Estimated by a model fitted to DFT

Crystal	Theory	Remark	Interfacial work of separation [J/m²]
Fm-3m MgS(100) on C2/c BiVO4(11-1)	ML-estimated r²SCAN+rVV10	-	0.51
Im-3m W(110) on Pmmn Cu3Sn(021)	ML-estimated r²SCAN+rVV10	-	3.49
α-Al(100) on tetragonal MoB(001)	ML-estimated r²SCAN+rVV10	-	3.27
P63/mmc Mg(0001) on Pa-3 MgSe2(100)	ML-estimated r²SCAN+rVV10	this method failed a lab check: work of separation	2.36